Estimates from a network trained on simulations for known or invented materials (not simulated directly).

[ML-r2SCAN] amorphous Fe80Zr10Ta10 (remark: a learned potential made the glass): energy of formation = 0.1 eV per atom
[ML-r2SCAN] (Ta,Nd)O_x-inserted amorphous SiO2/HfO2 (inserted cations: 50% Ta, 50% Nd) (remark: a learned potential made the glass; this method failed a lab check; the HfO2 is largely crystalline): V_th shift = -0.30 V
[ML-r2SCAN] SiIr on amorphous ZrO2 (remark: a learned potential made the glass): unrelaxed W_sep = 2.1 J/m2
[ML-r2SCAN] O16SbSn7 (Immm): shear modulus μ = 97 GPa
[ML-r2SCAN] B22C4Ge3 (Cm): bulk modulus K = 205 GPa
[ML-r2SCAN] K3In3O2S4 (C2/c), (10-1) surface: ionization potential (IP) = 4.9 eV
[ML-HSE06] MnIn2Se2S2 (C2): predicted band-gap energy = 2.3 eV
[ML-r2SCAN] a-Mg–Sr–Si–Ti–O (19.7 at.% Mg, 17.9 at.% Sr, 6.4 at.% Si, 1.8 at.% Ti and 54.1 at.% O) (remark: a learned potential made the glass): ΔE_f = -3.0 eV per atom
[ML-r2SCAN] HfPtIr (Cmcm), (130) surface: workfunction = 4.5 eV
[ML-r2SCAN] FeTa3 (Fm-3m), Ta and Fe on each other's sites, charge: 0: formation energy of a pair of neighbouring anti-site defects = 0.4 eV
[ML-r²SCAN+rVV10] TiAl3 (112)/ZnAl2O4 (100), lattice match 2 (remark: this method failed a lab check): work of separation W_sep = 2.5 J/m2
[ML-HSE06 + spin-orbit coupling] Si1−xGex (x = 0.125)/Si interface, (001) orientation, at the in-plane lattice constant of Si0.5Ge0.5 (remark: this method failed a lab check): ΔE_v (first layer relative to the second layer) = 0.1 eV